Approximate values from a learned model for real and hypothetical materials:

[ML-r2SCAN+rVV10 with HSE06 band edges] Pb(001)/monoclinic tungsten trioxide-structured WO3(001): φ_Bn = 0.26 eV
[ML-r2SCAN+rVV10] a-Te-Ge-Ga (32 at.% Ge and 21 at.% Ga, balance Te) (remark: a learned potential made the glass): elastic modulus = 35.3 GPa
[ML-r²SCAN] HfTcFeSb [F-43m]: bulk elastic modulus = 202 GPa
[ML-r2SCAN+rVV10] C [No. 166], isolated Cu impurity: enthalpy of dissolution of the solute from its elemental form = 6.78 eV
[ML-r2SCAN+rVV10] In2Bi3Te2Br11 [No. 3]: bulk elastic modulus = 14.4 GPa
[ML-r²SCAN] Co4Rh [No. 139]: free-carrier plasma frequency = 6.70 eV
[ML-r²SCAN] Sc5Mg24 [No. 8]: formation energy = 0.00 eV atom⁻¹
[ML-r²SCAN] amorphous hafnium aluminum lanthanum silicon oxide (Hf0.37Al0.3La0.18Si0.15O1.76) (remark: a learned potential made the glass): static dielectric constant = 14.4
[ML-r2SCAN+rVV10] 1L-WSe2 supported on Nb2CS2: unrelaxed work of adhesion = 0.36 J m⁻²
[ML-r²SCAN] Ra2La(CO3)3F [P21/m], (001) surface: surface energy per unit area = 0.48 J m⁻²
[an ML model of a learned potential] a-Ge-Se-Si (44 at.% Se and 10 at.% Si, balance Ge): density = 4.36 g/cm³
[ML-r2SCAN and r2SCAN+rVV10] Ca6TeS5 [No. 83]: low-frequency dielectric constant = 11.7